Estimates, from a fitted model

Columns: ML-estimated formation enthalpy [eV/at.]; ML-estimated Debye temperature [kelvins]
nickel manganese phosphide Ni2MnP: -0.52 348
TeS2: 0.00 177
neodymium zirconium oxide Nd4Zr5O16: -3.84 521
Ca2P3 (space group C2/m): -1.05 431
N3Rh: 0.46 548
barium strontium oxide Ba0.8Sr0.2O0.96 (space group Fm-3m, No. 225): -2.89 299
Sr6Si3Sn2S14: -1.57 263
Rb4CdH6: -0.24 193